# Values estimated by a neural network for real and hypothetical materials

Al(111) on TiO2-ended SrTiO3(001) (cubic perovskite structure) | ML-r2SCAN+rVV10 (remark: this method failed a lab check) | work of separation W_sep 1.32 J/m²
Zr-ended SrZrO3(010) (orthorhombic perovskite structure) covered by CuAu(101) | ML-r2SCAN+rVV10 (remark: this method failed a lab check) | work of separation W_sep 1.10 J/m²
Ta2O5(100) (B-type pentoxide structure) covered by Re(0001) | ML-r2SCAN+rVV10 (remark: this method failed a lab check) | work of separation W_sep 1.38 J/m²
MoSi-ended Mo3Si(001) (A15 structure) covered by Cd(0001) | ML-r2SCAN+rVV10 (remark: this method failed a lab check) | work of separation W_sep 2.11 J/m²
TiN(001) on PtCoO2(11−20) (delafossite structure) | ML-r2SCAN+rVV10 (remark: this method failed a lab check) | work of separation W_sep 2.42 J/m²
HfSiO4(100) (zircon structure) covered by Ti(0001) | ML-r2SCAN+rVV10 (remark: this method failed a lab check) | work of separation W_sep 1.96 J/m²
RuAl(110) on TeO2(100) (paratellurite structure) | ML-r2SCAN+rVV10 (remark: this method failed a lab check) | work of separation W_sep 1.45 J/m²
VB(101) (CrB structure) covered by V(110) | ML-r2SCAN+rVV10 (remark: this method failed a lab check) | work of separation W_sep 5.43 J/m²
TiSi-ended Ti5Si3(10−11) (Mn5Si3 structure) covered by CuPd(110) | ML-r2SCAN+rVV10 (remark: this method failed a lab check) | work of separation W_sep 3.81 J/m²
Na2O(111) (antifluorite structure) covered by Pt(001) | ML-r2SCAN+rVV10 (remark: this method failed a lab check) | work of separation W_sep 0.92 J/m²
Al(111) on B-ended AlB2(0001) (aluminium diboride structure) | ML-r2SCAN+rVV10 (remark: this method failed a lab check) | work of separation W_sep 2.43 J/m²
HfC(110) (rock salt structure) covered by Pd(111) | ML-r2SCAN+rVV10 (remark: this method failed a lab check) | work of separation W_sep 4.63 J/m²
V-ended V3Si(111) (A15 structure) covered by CuPd(110) | ML-r2SCAN+rVV10 (remark: this method failed a lab check) | work of separation W_sep 4.04 J/m²
Ir(111) on YAlO3(010) (orthorhombic perovskite structure) | ML-r2SCAN+rVV10 (remark: this method failed a lab check) | work of separation W_sep 1.96 J/m²
Si-ended Mo3Si(110) (A15 structure) covered by Ru(0001) | ML-r2SCAN+rVV10 (remark: this method failed a lab check) | work of separation W_sep 4.50 J/m²
VB(101) (CrB structure) covered by Tl(0001) | ML-r2SCAN+rVV10 (remark: this method failed a lab check) | work of separation W_sep 1.67 J/m²
Au(111) on CaO(110) (rock salt structure) | ML-r2SCAN+rVV10 (remark: this method failed a lab check) | work of separation W_sep 1.28 J/m²
Nb(110) on C-ended WC(0001) (tungsten carbide structure) | ML-r2SCAN+rVV10 (remark: this method failed a lab check) | work of separation W_sep 6.59 J/m²
Tl(0001) on HfO2(001) (tetragonal zirconia structure) | ML-r2SCAN+rVV10 (remark: this method failed a lab check) | work of separation W_sep 0.43 J/m²
Ta2Si(101) (CuAl2 structure) covered by AgMg(110) | ML-r2SCAN+rVV10 (remark: this method failed a lab check) | work of separation W_sep 2.61 J/m²
CaO(001) (rock salt structure) covered by Bi(0001) | ML-r2SCAN+rVV10 (remark: this method failed a lab check) | work of separation W_sep 0.33 J/m²
Sr(001) on La2SiO5(−101) (X1 oxyorthosilicate structure) | ML-r2SCAN+rVV10 (remark: this method failed a lab check) | work of separation W_sep 0.78 J/m²
ZrN(001) (rock salt structure) covered by Rh(111) | ML-r2SCAN+rVV10 (remark: this method failed a lab check) | work of separation W_sep 3.84 J/m²
ZrC(001) (rock salt structure) covered by Au(111) | ML-r2SCAN+rVV10 (remark: this method failed a lab check) | work of separation W_sep 2.03 J/m²
Ti-ended CaTiO3(010) (orthorhombic perovskite structure) covered by Au(001) | ML-r2SCAN+rVV10 (remark: this method failed a lab check) | work of separation W_sep 0.89 J/m²
WO2(111) (tugarinovite structure) covered by Cd(0001) | ML-r2SCAN+rVV10 (remark: this method failed a lab check) | work of separation W_sep 0.91 J/m²
Al-ended Ti3AlC2(0001) (312 MAX structure) covered by Ru(0001) | ML-r2SCAN+rVV10 (remark: this method failed a lab check) | work of separation W_sep 4.61 J/m²
Ru(0001) on ZrSi2(111) (C49 structure) | ML-r2SCAN+rVV10 (remark: this method failed a lab check) | work of separation W_sep 4.22 J/m²
Cd(0001) on CaSnO3(001) (orthorhombic perovskite structure) | ML-r2SCAN+rVV10 (remark: this method failed a lab check) | work of separation W_sep 0.78 J/m²
LaOCl(001) (matlockite structure) covered by Ce(001) | ML-r2SCAN+rVV10 (remark: this method failed a lab check) | work of separation W_sep 0.61 J/m²
TiN(001) on LiCl(001) (rock salt structure) | ML-r2SCAN+rVV10 (remark: this method failed a lab check) | work of separation W_sep 0.32 J/m²
B-ended ZrB2(0001) (aluminium diboride structure) covered by Bi(0001) | ML-r2SCAN+rVV10 (remark: this method failed a lab check) | work of separation W_sep 1.58 J/m²